Machine-learning estimates, not calculations

ML-r2SCAN+rVV10 run on SiTe2(01-11)/BaSnO3(100) (remark: this method failed a lab check: work of separation) finished: work per unit area to separate the interface into two free surfaces = 0.46 J/m2
ML-r2SCAN+rVV10 run on hexagonal Co(10-10)/Y2C(0001) finished: work per unit area to separate the interface into two free surfaces = 3.32 J/m2
ML-r2SCAN+rVV10 run on Sr(10-10)/Nb3B2(111) finished: work per unit area to separate the interface into two free surfaces = 2.25 J/m2
ML-r2SCAN+rVV10 run on Ta(110)/LiI(100) (remark: this method failed a lab check: work of separation) finished: work per unit area to separate the interface into two free surfaces = 0.66 J/m2
ML-r2SCAN+rVV10 run on VTc(110)/GaF3(01-12) (remark: this method failed a lab check: work of separation) finished: work per unit area to separate the interface into two free surfaces = 1.31 J/m2
ML-r2SCAN+rVV10 run on Bi2O2Te(112)/BaMoO4(101) finished: work per unit area to separate the interface into two free surfaces = 0.66 J/m2
ML-r2SCAN+rVV10 run on R-3m HgIn(01-12) on Cmcm ZrSi2(001) finished: work per unit area to separate the interface into two free surfaces = 1.45 J/m2
ML-r2SCAN+rVV10 run on Sr2Sn(100)/SrCaSi(001) finished: work per unit area to separate the interface into two free surfaces = 0.81 J/m2
ML-r2SCAN+rVV10 run on Pm-3m TmAu(110) on P63mc GaN(11-20) (remark: this method failed a lab check: work of separation) finished: work per unit area to separate the interface into two free surfaces = 2.15 J/m2
ML-r2SCAN+rVV10 run on NiGe(001)/FePd(001) finished: work per unit area to separate the interface into two free surfaces = 3.45 J/m2
ML-r2SCAN+rVV10 run on Fe3Al(100)/Ba3As2O8(0001) (remark: this method failed a lab check: work of separation) finished: work per unit area to separate the interface into two free surfaces = 0.58 J/m2
ML-r2SCAN+rVV10 run on Nb6C5(11-1)/tetragonal ZrO2(101) (remark: this method failed a lab check: work of separation) finished: work per unit area to separate the interface into two free surfaces = 2 J/m2